Estimated by a model fitted to DFT

| compound | symmetry | system | method | binding energy, neutral complex from neutral partners [eV] |
|---|---|---|---|---|
| monoclinic HfO2 | P21/c | Ti_Hf-Hf_i complex | surrogate HSE06 | 2.66 |